According to ML-DFT (r2SCAN), Y3Ca (space group P6_3/mmc, hexagonal) has a bulk modulus K of 32 GPa.